BaFe2GeSe6 in P-1, Ba and Se on each other's sites, charge: 0 | ML-r²SCAN+rVV10 | energy to exchange two nearby atoms: 3.75 eV
(311)-oriented Y2Ru2O7 pyrochlore surface, from the bulk band edges | ML-HSE06 | ionization potential: 5.36 eV
monolayer Sb2Te3/Bi(0001) | ML-r²SCAN+rVV10 with HSE06 band edges (remark: this method failed a lab check) | electron barrier: -0.25 eV
monolayer GeS/Ni(100) | ML-r²SCAN+rVV10 | unrelaxed work of separation: 3.51 J/m²
HfO2–Rh3In interface | ML-r2SCAN (remark: a learned potential made the glass) | unrelaxed work of separation: 1.22 J/m²
Sr3Ti2O7(001) [I4/mmm]/BeO(11-20) [P6_3mc] heterostructure | ML-r²SCAN+rVV10 with HSE06 band edges | valence offset (film less substrate): 0.82 eV
ZrB2 on top of InAlAs2(001) | ML-r²SCAN with HSE06 band edges (remark: this method failed a lab check) | electron barrier: 0.54 eV
Sc4Ti4CN2 in #12 | ML-r2SCAN (remark: without LO-TO splitting) | highest zone-center phonon frequency: 619 cm⁻¹
SrFeO(BO3) in P1 | ML-r²SCAN+U and HSE06 | static dielectric constant: 8.6
glassy Ge18Se37Si45 | ML-HSE06 (remark: a learned potential made the glass) | estimated gap without tail states: 1.98 eV
La2Au2Ge in #71 | ML-HSE06 | estimated band gap: 0.00 eV
TaB on InAlP2(001) | ML-r2SCAN | interface energy: 1.63 J/m²
ScV3O9 in #2, point defect O_i | ML-r²SCAN with HSE06 band edges (remark: further charges may be stable) | transition level above valence band (+1/0): 1.78 eV
(110)-oriented Hf6Rh7Ta16 surface in #225 | ML-r2SCAN | surface energy: 2.52 J/m²
monolayer phosphorene/Ru(11-20) | ML-r²SCAN+rVV10 | unrelaxed work of separation: 6.09 J/m²
MoMn2Sb12 in P21/m | ML-r2SCAN (remark: without LO-TO splitting) | highest zone-center phonon frequency: 222 cm⁻¹
Fe7Sn8Sb8Os in #71 | ML-r2SCAN | estimated band gap: 0.00 eV
glassy Hf0.51Al0.27Ta0.22O1.975 | ML-r²SCAN+rVV10 (remark: a learned potential made the glass) | formation energy: -3.44 eV/atom
glassy Si0.53Ta0.25Al0.22OxNy (N/(N+O) = 0.06) | an ML model of a learned potential | density: 3.64 g/cm³
Li3TeO3(OF) (2L) | ML-r²SCAN+rVV10 (remark: this method failed a lab check) | work of separation: 0.364 J/m²
(0001)-oriented Y3Au3Bi4 surface in #160 | ML-RPBE | adsorption energy of H by RPBE: 0.10 eV
Ac2AgPO2 in #194 | ML-r2SCAN | bulk modulus: 93 GPa
melt-quenched amorphous Fe73Zr27 | ML-r2SCAN (remark: a learned potential made the glass) | density: 7.36 g/cm³
Th2Mg2SN6 in #205, point defect V_N | ML-r²SCAN with HSE06 band edges (remark: further charges may be stable) | transition level above valence band (0/-1): 2.59 eV
(001)-oriented CeTe2I2 surface in #12, from the bulk band edges | ML-HSE06 | ionization potential: 5.93 eV
C2/m Ni3Sn4(20-1) on Pmn21 Cu2CdSiS4(010) | ML-r²SCAN+rVV10 with HSE06 band edges (remark: this method failed a lab check) | electron barrier: 1.01 eV
melt-quenched amorphous Ge6Hf32Ni62 | ML-r2SCAN (remark: a learned potential made the glass) | density: 11.59 g/cm³
SrCa3Mg4Ge8O24 in #7 | ML-r2SCAN | hole mass: 9.2 m_e
monolayer ZrSe3/TiC(100) | ML-r²SCAN+rVV10 with HSE06 band edges (remark: this method failed a lab check) | electron barrier: 0.44 eV
glassy Ga13Ge12Te75 | ML-r²SCAN+rVV10 (remark: a learned potential made the glass) | density: 5.44 g/cm³
Ti4Ta2O13 in C2/c | ML-r2SCAN | static dielectric constant: 96
Sn3BN3 in #176 | ML-r2SCAN | electronic permittivity by r2SCAN: 13.4